Estimates, from a fitted model

Columns: ML-estimated Young's modulus [GPa]; ML-estimated compression modulus [GPa]
Ho3MnP3S13 is 54 46.2
Bi2NiHfLi is 75 61
ZrTi2P4Ru4 is 281 206
Y0.9Cr0.1V6Sn6 is 189 121
AlNb6SiC4 is 318 211
PdCaTeO6 is 136 104
Ge8Rh5 is 175 146
MgZrTiP is 163 104